formula	space group	theory	electron band mass [m_e]
Ac2MgPtS6	P21/c	ML-DFT-r2SCAN	0.78